- Ba8NiRh2 in Pmma, no. 51: ML-r2SCAN plasma frequency ω_p 1.63 eV
- Y3Mg6Ga2Si5 in Immm, no. 71: ML-r2SCAN plasma frequency ω_p 3.26 eV